ML-r²SCAN+rVV10 predicts that V (100) on a Th (100) substrate (remark: this method failed a lab check) has a separation work of 2.97 J/m^2.